TeO₂(101) (P4₁2₁2) with a ZnO₂H₂(001) (P2₁2₁2₁) overlayer; ML-r2SCAN+rVV10 with HSE06 band edges; valence band discontinuity ΔE_v (positive if higher in ZnO₂H₂) -0.63 eV
monoclinic YMg₅SiRu₃C [Cm, monoclinic]; ML-DFT-r2SCAN; predicted band-gap energy 0.00 eV
monoclinic RbCr₃O₈(1 1 2) [C2/m, monoclinic], from the bulk band edges; ML-r2SCAN+U; ionization energy 7.26 eV
rhombohedral GeSiTe₃(112̄0) [R3̄, rhombohedral]; ML-r2SCAN+rVV10; surface energy 0.35 J/m²
rhombohedral Sn₃Te₂Ir₂Se₇ [R3, rhombohedral], calculated at 300 K; ML-DFT-r2SCAN; lattice contribution to thermal conductivity in the isotopically pure limit 4.3 W m⁻¹ K⁻¹
orthorhombic Li₅Si₂Ge₂Bi(0 1 3) [Immm, orthorhombic]; ML-r2SCAN+rVV10; work function 3.57 eV
Ti₂GaN(0001) (P6₃/mmc)/HoN(100) (Fm3̄m); ML-r2SCAN+rVV10 with HSE06 band edges (remark: this method failed a lab check; 4f levels left out); electron barrier height -0.24 eV
rhombohedral Y₄Se₂S [R3̄m, rhombohedral], neutral yttrium monovacancy, under yttrium-rich conditions; ML-DFT-r2SCAN; E_form 1.30 eV
hexagonal BaRh₂Si [P6₃/mmc, hexagonal]; ML-DFT-r2SCAN; bulk modulus K 91 GPa
trigonal Sn₂BiF [P3m1, trigonal]; ML-r2SCAN+rVV10; E_form -0.75 eV/atom
monoclinic FrAlP₂Se₂S₅ [C2, monoclinic]; ML-r2SCAN+rVV10; effective hole mass 1.92 m0
a-HfO₂–PdW interface; ML-DFT-r2SCAN (remark: a learned potential made the glass; this method failed a lab check); eWF 4.29 eV
As₄₄Sb₁₈Zn₁₁Te₂₇ glass; ML-r2SCAN+rVV10 (remark: a learned potential made the glass); density ρ 5.48 g/cm^3
Ia-3 Dy2O3(110) on Pnnm FeP2(010); ML-r2SCAN+rVV10 with HSE06 band edges (remark: 4f levels left out); valence band discontinuity ΔE_v (positive if higher in Dy₂O₃) -2.11 eV
31.6Ta₂O₅–38.2SiO₂–30.3HfO₂ glass (mol%); ML-r2SCAN+rVV10 (remark: a learned potential made the glass); energy of formation ΔE_f -3.14 eV/atom
Sb₈Ge₃As₆₆S₂₃ glass; ML-r2SCAN+D3 (remark: a learned potential made the glass); per-atom formation energy 0.03 eV/atom
Pnma Co2Si(001) on P-43m Cu3TaSe4(110); ML-r2SCAN+rVV10 with HSE06 band edges (remark: this method failed a lab check); electron barrier height 1.21 eV
Ru(101̄0)/monolayer antimonene junction; ML-r2SCAN+rVV10; ideal work of separation (unrelaxed) 3.65 J/m²
MoP(101̄1) (P6̄m2)/Ca₄P₂O(001) (I4/mmm); ML-r2SCAN+rVV10 with HSE06 band edges (remark: this method failed a lab check); electron barrier height 0.52 eV
ZrTe₂/monolayer BiOI junction; ML-r2SCAN+rVV10 with HSE06 band edges (remark: this method failed a lab check); electron barrier height 0.18 eV
tetragonal Cu₂HgGeS₄ [I4̄2m, tetragonal], lanthanum replacing mercury; ML-DD-RSH-CAM (remark: further charges may be stable); (0/+) CTL above the VBM 1.51 eV
monoclinic MgTaNb₁₄Cu₁₄Ru₂ [C2, monoclinic]; ML-DFT-r2SCAN; shear elastic modulus 57 GPa
monolayer BiOBr on As(01-12); ML-r2SCAN+rVV10; ideal work of separation (unrelaxed) 0.27 J/m²
In0.875Ga0.125As/Hg0.3125Cd0.1875Mg0.5S0.3125Se0.6875 on InP(001); ML-HSE06 with spin–orbit coupling (remark: this method failed a lab check); valence band discontinuity ΔE_v (positive if higher in In₀.₈₇₅Ga₀.₁₂₅As) 1.13 eV